Surrogate-model predictions

ML-r2SCAN+rVV10 run on FeNi3 (110)/Ag (100) junction finished: interfacial work of separation = 2.68 J/m2